Approximate values from a learned model for known or invented materials:

[ML-r2SCAN meta-GGA] α-W, dilute Mn solute: heat of solution from its element = 0.6 eV
[ML-r2SCAN meta-GGA] cubic Mo in Im-3m, dilute Rh solute: heat of solution from its element = 0.6 eV
[ML-r2SCAN meta-GGA] face-centered cubic Rh, dilute Sc solute: heat of solution from its element = -2.4 eV
[ML-r2SCAN meta-GGA] cubic Zn in I-43m, dilute Ru solute: heat of solution from its element = -0.1 eV
[ML-r2SCAN meta-GGA] Ag in P63/mmc, dilute Se solute: heat of solution from its element = 0.1 eV
[ML-r2SCAN+rVV10] rhombohedral Ge in R-3m, dilute Zr solute: heat of solution from its element = 0.7 eV
[ML-r2SCAN meta-GGA] Ga in Fm-3m, dilute In solute: heat of solution from its element = 0.5 eV
[ML-r2SCAN+rVV10] Te in C2/m, dilute Sn solute: heat of solution from its element = -0.4 eV